compound	symmetry	system	theory	remark	result
rhombohedral CaZnTi2O6	R3	calcium vacancy hopping, ion charge: 1, path: the easiest	ML-r2SCAN on a learned potential's paths	-	diffusion energy barrier 1.13 eV
monoclinic K2GeF8	C2/m	-	ML-r2SCAN	-	mh 13.4 m0
Ca2BeAsP	C2/m	-	ML-r2SCAN+rVV10	-	formation energy from the elements -1.12 eV atom⁻¹
a-(HfO2)0.6(Sc2O3)0.111(ZrO2)0.189(MgO)0.1	-	-	ML-r2SCAN with HSE06's shift	a learned potential made the glass; this method failed a lab check	estimated Tauc gap energy ET 5.38 eV
NaAcTh2N4	F-43m	-	ML-HSE06	-	estimated energy gap 2.16 eV
tetragonal CuGe2Sb2	P4/mmm	(111) facet	ML-r2SCAN+rVV10	-	E_vac − EF 4.48 eV
CaO	Fm-3m	(100) surface	ML-r2SCAN	-	E_ads(H) from r2SCAN 1.40 eV
rhombohedral TlH3F4	R-3c	-	ML-r2SCAN	-	ion-clamped dielectric constant 2.39